# Estimates from a network trained on simulations

ML-HSE06 hybrid DFT run on Na3Cd2Fe3Sb2O13 in P-3m1, (0001)-oriented surface, from the bulk band edges finished: electron affinity = 2.76 eV
ML-r2SCAN and HSE06 run on Lu2WO6 in P212121 finished: largest longitudinal d = 2.4 pC/N
ML-r2SCAN+U run on PbCrO4 in I41/a finished: hole mass (in the ab plane) = 1.38 m_e
ML-r2SCAN+U run on K3Ni2TaO6 in C2/m finished: vibrational free energy (200 K) = 43.4 meV/atom